WSbOF₉ (P2₁/c) by ML-HSE06 -> optical anisotropy Δn 0.03
Rh₄Pd₆Cu₂In₅Y₃ (P31m) by ML-r²SCAN -> Fermi velocity vF (rms) 4.8 ×10⁵ m/s
Ga₄Pt₃PdSr₂ (P4̄m2) by ML-r²SCAN -> dip reflectance 49 %
C₇H₉F₄Hg₂NO(100) (P1̄) by ML-r2SCAN+rVV10 -> occupied surface-state level above the bulk VBM 0.21 eV
K₃ScAl₂O₆ (P3̄m1) by ML-r2SCAN0 -> magnetic moment per atom 0.00 Bohr magnetons per atom
Lu₂Ge₂O₇ (Fd3̄m), Zr on the Lu site (Zr(Lu)), in the growth regime where the defect forms most readily by ML-r2SCAN with HSE06 band edges (remark: further charges may be stable) -> defect formation energy ΔHD,q (q = +1, EF = EV) -2.6 eV
TaFe₃Sr₃Ge₂O₁₄ (P321) by ML-r2SCAN+U -> hole mass parallel to the c-axis 3 m₀
ThCaO₃ (P1̄) by ML-r²SCAN -> e⁻ polaron binding energy 187 meV
RuAg₅Re₂ScBa (R3̄m) by ML-r²SCAN -> intensity reflection coefficient at 550 nm 56 %
Sc₂MgO₄ (Imma) by ML-r²SCAN -> e⁻ polaron binding energy 230 meV
GaCuNiLaP (P4/nmm) by ML-r²SCAN -> maximum plasma frequency 4.6 eV
B₁₄H₂₂CoN₄O₁₂ (P1̄) by ML-r2SCAN+rVV10 shifted to the HSE06 gap -> Abbe number 67